# Predictions of a model fitted to DFT (not first-principles results)

Task: estimate the ML-r2SCAN meta-GGA result for Ti9VCr2Co6 (P4/mbm, no. 127).
Answer: elastic shear modulus 82 GPa

Task: estimate the ML-DFT (PBEsol) result for C4Rh8Cu3 (I4/mmm).
Answer: elastic shear modulus 100 GPa

Task: estimate the ML-r2SCAN meta-GGA result for MgRh3Al2 (P-3m1, no. 164).
Answer: elastic shear modulus 111 GPa

Task: estimate the ML-r2SCAN meta-GGA result for Yb2O3 (P1).
Answer: elastic shear modulus 72 GPa